Every entry in this file is a machine-learned estimate of what the listed functional would return, not a calculated or measured result. Some random noise has been added.

For reference, the ML-DFT-HSE06 pairing energy for neutral pair from neutral constituents (positive means attraction) for Nb on Ge's site next to interstitial F in zinc-blende SiGe (F-43m, an ordered alloy) is 2.0 eV.
The ML-r2SCAN+rVV10 prediction for the relaxed work of separation (impurity left on the energetically preferred surface) of a film of lanthanum (001) on B-terminated titanium diboride (0001) with boron at 6.3 atoms per nm² at the interface (remark: this method has passed no lab check, and failed one on pairs that react) is 4.23 J/m^2.
Q: What is the ML-DFT-r2SCAN relaxed separation work (lower of the values for leaving the impurity on the film or on the substrate) for the rhenium (0001)/molybdenum disilicide (001) interface with chlorine at 3/4 monolayer coverage (remark: not checked against measurements)? A: about 0.5 J/m^2.
Method: ML-DFT-r2SCAN; property: relaxed work of adhesion; structure: osmium (0001) deposited over oxygen impurities at 7.1e14 cm⁻² on lead fluoride (110) (remark: not checked against measurements); value: 0.1 J/m^2.
According to ML-DFT-r2SCAN, the segregation energy (best interface site versus semiconductor bulk, negative values favour pile-up) for substitutional arsenic on the Si site at the junction of Sr5Ge3 (relaxed from COD 8101451) and silicon (110) (remark: an idealized interface) equals -1.6 eV.
Based on ML-DFT-HSE06, the binding energy (positive if they attract) (between neutral defects) for the (Mo$_\text{i}$–B$_\text{i}$) defect complex in anatase (O$_2$Ti) is estimated at -0.2 eV.
The ML-DFT-r2SCAN number for the dopant segregation energy (best interface site relative to the semiconductor interior, negative if the interface is preferred) of the Gd3Si5 (AlB2 type with ordered vacancies)/silicon (110) interface with substitutional tellurium on the Si site (remark: an idealized interface) is about -2.6 eV.
Entry for a vacancy whose nearest neighbours include three B in diamond-cubic germanium (No. 227): ML-DFT-HSE06 total binding energy (neutral cluster relative to all its separate neutral parts, positive if bound) = -0.1 eV.
